Output of a DFT surrogate for materials that may not exist:

[ML-r²SCAN] NbNi2Sn2W (space group #123): zero-point energy = 28.4 meV/atom
[ML-r²SCAN] K3Sn(NO3)F6 (space group #194): zero-point energy = 61.4 meV/atom
[ML-r²SCAN] V3B4 (space group Immm): zero-point energy = 94 meV/atom
[ML-r2SCAN+U] Na7In7FeOF29 (space group #31): zero-point energy = 47.7 meV/atom